Task: estimate the ML-r2SCAN with HSE06 band edges result for Ti2Ga3 on AlGaN2(10-10) (remark: this method failed a lab check).
Answer: E<sub>c</sub> − E<sub>F</sub> at the interface 1.48 eV

Task: estimate the ML-DFT (r2SCAN) result for Pt<sub>2</sub>TlBi<sub>2</sub> (I4/mmm).
Answer: predicted band gap 0.00 eV

Q: What does ML-r2SCAN+rVV10 give for Na<sub>2</sub>CdCeCl<sub>8</sub> (P-1)?
A: The ΔH<sub>f</sub> is -1.98 eV per atom.

Task: estimate the ML-DFT (r2SCAN) result for a-SiO<sub>2</sub>–B<sub>2</sub>O<sub>3</sub>–Na<sub>2</sub>O (88.9 mol% SiO<sub>2</sub>, 5.6 mol% B<sub>2</sub>O<sub>3</sub>, 5.6 mol% Na<sub>2</sub>O) (remark: a learned potential made the glass).
Answer: static relative permittivity 4.31

Task: estimate the ML-r2SCAN+rVV10 result for H<sub>8</sub>C<sub>12</sub>ClOF (P-1).
Answer: bulk modulus K 12.7 GPa

Task: estimate the ML-BEEF-vdW, on RPBE's structures result for a Fe<sub>2</sub>MnIr(110) slab (Fm-3m).
Answer: E<sub>ads</sub>(H) from BEEF-vdW -0.55 eV

Task: estimate the ML-r2SCAN+rVV10 result for MgSb<sub>2</sub>Te<sub>4</sub> (C2/m).
Answer: shear modulus G 14.3 GPa

Task: estimate the ML-r2SCAN+rVV10 result for Rb2CaThTe4 (P2/m).
Answer: hole effective mass 0.90 m₀